Rough figures, taken from calculations and perturbed at random

With approximate HSE06, we obtain for a vacant O site next to a V_O vacancy in polar orthorhombic HfO2 (space group Pca21) a +1/0 level below the conduction band minimum of 2.38 eV.